# Surrogate-model predictions for known or invented materials (not calculations)

We ran ML-r2SCAN on orthorhombic Ba5TiNi3Pt3 (space group Pmma, #51) and found that its interband ε2 (1.25 eV) is 19.9.
When orthorhombic As4SbTe5 (space group Immm, #71) is calculated with ML-r2SCAN+rVV10, the interband ε2 (1.25 eV) is 67.
When orthorhombic Zr2Pt3P2 (space group Pbam, #55) is calculated with ML-r2SCAN, the interband ε2 (1.25 eV) is 23.6.
When ErMnIn3 (space group I4mm) is calculated with ML-r2SCAN, the interband ε2 (1.25 eV) is 32.6.
We ran ML-r2SCAN on monoclinic Ba3SrLaAl6Au5 (space group C2, #5) and found that its interband ε2 (1.25 eV) is 23.6.
We ran ML-r2SCAN on Ti7Nb35AlZnGa15 (space group I4/mmm) and found that its interband ε2 (1.25 eV) is 35.9.
We ran ML-r2SCAN on tetragonal Pr2PtC (space group I-42d, #122) and found that its interband ε2 (1.25 eV) is 20.8.
When monoclinic LaRuIn (space group C2/m, #12) is calculated with ML-r2SCAN, the interband ε2 (1.25 eV) is 23.6.
We ran ML-r2SCAN on orthorhombic Pd3Ni2Ga8 (space group Cmmm, #65) and found that its interband ε2 (1.25 eV) is 21.4.
We ran ML-r2SCAN on orthorhombic Au8ZnSr4 (space group Pmm2, #25) and found that its interband ε2 (1.25 eV) is 16.8.
We ran ML-r2SCAN on monoclinic PtTeZn4 (space group P2_1/m, #11) and found that its interband ε2 (1.25 eV) is 21.0.
When trigonal BaMgAu2Ni2 (space group P-3m1, #164) is calculated with ML-r2SCAN, the interband ε2 (1.25 eV) is 22.3.
When monoclinic Ca3Rh4Sb2 (space group C2/m, #12) is calculated with ML-r2SCAN, the interband ε2 (1.25 eV) is 22.1.
We ran ML-r2SCAN on monoclinic ZnPd3Au2 (space group Cm, #8) and found that its interband ε2 (1.25 eV) is 27.0.
We ran ML-r2SCAN on rhombohedral V4Mo3Ge (space group R3m, #160) and found that its interband ε2 (1.25 eV) is 49.1.
We ran ML-r2SCAN+rVV10 on hexagonal Mg2PdCoSb2 (space group P-6m2, #187) and found that its interband ε2 (1.25 eV) is 17.7.
We ran ML-r2SCAN on HfTcSi2 (space group Pbam) and found that its interband ε2 (1.25 eV) is 25.3.
When orthorhombic PtCaSi2 (space group Amm2, #38) is calculated with ML-r2SCAN, the interband ε2 (1.25 eV) is 14.0.
We ran ML-r2SCAN on orthorhombic Mg14CdBi (space group Amm2, #38) and found that its interband ε2 (1.25 eV) is 52.3.
When monoclinic Y8ZnTeS6 (space group C2/m, #12) is calculated with ML-r2SCAN+rVV10, the interband ε2 (1.25 eV) is 19.3.
We ran ML-r2SCAN on Y2Lu2Ga2O (space group I4/mmm) and found that its interband ε2 (1.25 eV) is 28.2.
We ran ML-r2SCAN on tetragonal ThTi2PdAu2 (space group I4/mmm, #139) and found that its interband ε2 (1.25 eV) is 32.8.
When Ni3AuSn2 (space group P-3m1) is calculated with ML-r2SCAN, the interband ε2 (1.25 eV) is 17.4.
When monoclinic Ca3NiPd2 (space group P2_1/m, #11) is calculated with ML-r2SCAN, the interband ε2 (1.25 eV) is 22.7.
We ran ML-r2SCAN on TiW2B2 (space group I4/mmm) and found that its interband ε2 (1.25 eV) is 35.4.
When monoclinic BaCdZn (space group C2/m, #12) is calculated with ML-r2SCAN, the interband ε2 (1.25 eV) is 23.4.
We ran ML-r2SCAN on hexagonal Y12ThMg3P24Pt3 (space group P-6m2, #187) and found that its interband ε2 (1.25 eV) is 9.6.
When ZrMg (space group Pm-3m) is calculated with ML-r2SCAN, the interband ε2 (1.25 eV) is 32.6.
When Ag6PdPt2Rh3 (space group P-3m1) is calculated with ML-r2SCAN, the interband ε2 (1.25 eV) is 28.4.
When PdCo9Sn2 (space group P4/mmm) is calculated with ML-r2SCAN, the interband ε2 (1.25 eV) is 34.7.
When Sr2AuGd (space group P21/m) is calculated with ML-r2SCAN, the interband ε2 (1.25 eV) is 21.7.
When orthorhombic WCuPd (space group Cmcm, #63) is calculated with ML-r2SCAN, the interband ε2 (1.25 eV) is 36.8.